# Predictions of a model fitted to DFT for known or invented materials (not first-principles results)

Calculations on the interface of In0.375Ga0.625As0.5Sb0.5 with Cd0.5625Hg0.4375Se on a (001) GaSb substrate with ML-HSE06+SOC (remark: this method failed a lab check) yield a VBO (In0.375Ga0.625As0.5Sb0.5 relative to Hg0.4375Cd0.5625Se) of 0.80 eV.

With ML-r²SCAN, we obtain for Sc2Gd4In3C3 (space group C2/c, No. 15) a ΔE_f of -0.58 eV/atom.